| Formula | Symmetry | Method | Estimated E$_{gap}$ [eV] |
|---|---|---|---|
| Sb1 Sc1 Ti2 | P4$_2$/mmc, no. 131 | ML-PBEsol | 0.00 |